Values estimated by a neural network for materials that may not exist (not calculations)

formula  space group  case  method  remark  result
TiCuSi  Pnma  -  ML-DFT-r2SCAN  -  bare plasma frequency ω<sub>pl</sub> 2.68 eV
K<sub>2</sub>Sr(O<sub>2</sub>)<sub>2</sub>  C2/m  -  ML-DFT-HSE06  -  predicted bandgap 4.23 eV
amorphous P73S27 oxide  -  -  ML-DFT-r2SCAN  a learned potential made the glass  DC dielectric constant 5.56
Ni(001) on a NbO(110) substrate  -  -  ML-r²SCAN+rVV10  this method failed a lab check  interface separation energy 3.51 J/m²
TiTaWIr  F-43m  -  ML-DFT-r2SCAN  -  predicted bandgap 0.00 eV
ScAgSi  Pnma  (001)-oriented surface  ML-r²SCAN+rVV10  -  surface energy σ 1.80 J/m²
gamma-NaV<sub>2</sub>O<sub>5</sub>  -  -  ML-DFT-r2SCAN  without LO-TO splitting  highest-frequency Γ mode without LO–TO splitting 1042 1/cm
Tm<sub>11</sub>S<sub>14</sub>  P-1  -  ML-r²SCAN+rVV10  -  shear modulus G 50 GPa
InP(110) [F-43m]/CaMg<sub>2</sub>N<sub>2</sub>(0001) [P-3m1] stack  -  -  ML-r²SCAN+rVV10 with HSE06 band edges  -  barrier height for holes going from InP to CaMg<sub>2</sub>N<sub>2</sub> -0.14 eV
AgGaGeSe4  I-4  -  ML-DFT-HSE06  -  electronic dielectric constant 6.95
amorphous Hf72Mg23Mo5 oxide  -  -  ML-r²SCAN with HSE06's shift  a learned potential made the glass; this method failed a lab check  predicted Tauc optical gap 4.32 eV
SrAgP(10-10) [P6<sub>3</sub>/mmc]/Sc<sub>2</sub>O<sub>3</sub>(110) [Ia-3] stack  -  -  ML-r²SCAN+rVV10 with HSE06 band edges  -  barrier height for holes going from SrAgP to Sc<sub>2</sub>O<sub>3</sub> 3.75 eV
P63/mmc YCuO2(11-20) on R-3m NiBr2(0001)  -  -  ML-r²SCAN+rVV10 with HSE06 band edges  -  barrier height for holes going from YCuO<sub>2</sub> to NiBr<sub>2</sub> 1.58 eV
Sc<sub>2</sub>Mg<sub>3</sub>Hg<sub>3</sub>  R3m  -  ML-DFT-r2SCAN  -  bulk modulus K 65 GPa
Cu(111) on a PbWO<sub>4</sub>(001) substrate  -  -  ML-r²SCAN+rVV10 with HSE06 band edges  -  electron injection barrier 1.38 eV
Hf<sub>2</sub>Si on BeTe(001)  -  -  ML-r²SCAN with HSE06 band edges  this method failed a lab check  electron injection barrier 1.65 eV
melt-quenched amorphous AlSiO<sub>x</sub>N<sub>y</sub> (Al:Si = 70:30, O:N = 58:42)  -  -  ML-r²SCAN+rVV10  a learned potential made the glass  E-modulus 184 GPa
Co<sub>10</sub>IrPt  Pmmn  (112)-oriented surface  ML-DFT-r2SCAN  -  electron work function 5.02 eV
melt-quenched amorphous HfLuO<sub>x</sub>N<sub>y</sub> (Hf:Lu = 86:14, O:N = 69:31)  -  -  ML-r²SCAN with HSE06's shift  a learned potential made the glass; this method failed a lab check  predicted Tauc optical gap 3.62 eV
TiNi2WO7  C2/c  (001) surface  ML-DFT-r2SCAN  -  VBM depth below vacuum 6.85 eV
melt-quenched amorphous SiTiO<sub>x</sub>N<sub>y</sub> (Si:Ti = 59:41, O:N = 57:43)  -  -  ML-r²SCAN with HSE06's shift  a learned potential made the glass; this method failed a lab check  predicted Tauc optical gap 3.40 eV
interface of MgS<sub>0.4375</sub>Se<sub>0.5625</sub> with In<sub>0.5</sub>Ga<sub>0.5</sub>As on a (001) GaAs substrate  -  -  ML-HSE06 + SOC  this method failed a lab check  barrier height for electrons going from MgS<sub>0.4375</sub>Se<sub>0.5625</sub> to In<sub>0.5</sub>Ga<sub>0.5</sub>As -0.83 eV
Ca2TiMoO6  P-1  -  ML-r²SCAN+U  -  formation energy from the elements -3.05 eV per atom
Sr<sub>3</sub>Mg<sub>2</sub>Cr<sub>2</sub>Au<sub>4</sub>  P6<sub>3</sub>  -  ML-DFT-r2SCAN  -  predicted bandgap 0.00 eV
NaAl<sub>17</sub>Si<sub>2</sub>O<sub>30</sub>  R-3m  -  ML-DFT-PBEsol  -  bulk modulus K 147 GPa
SnO monolayer on a TaSe<sub>2</sub> electrode  -  -  ML-r²SCAN+rVV10 with HSE06 band edges  this method failed a lab check  electron injection barrier 3.06 eV
NaCl  Pm-3m  -  ML-DFT-r2SCAN  -  effective mass of a hole (m*<sub>h</sub>) 1.34 m_0
DyAlO3  R32  F on O's site  ML-DFT-HSE06  further charges may be stable; 4f levels left out  transition level ε(0/+1) measured from the VBM 6.41 eV
TaSi<sub>4</sub>  C222  -  ML-DFT-r2SCAN  -  shear modulus G 99 GPa
ZnScReAs<sub>4</sub>  P4<sub>1</sub>22  -  ML-DFT-HSE06  -  predicted bandgap 0.05 eV
Rb4SeS5  Pmc21  -  ML-r²SCAN+rVV10  -  shear modulus G 9.5 GPa
Sr<sub>3</sub>Co<sub>2</sub>SeO<sub>9</sub>  P-3c1  -  ML-DFT-HSE06  -  predicted bandgap 2.48 eV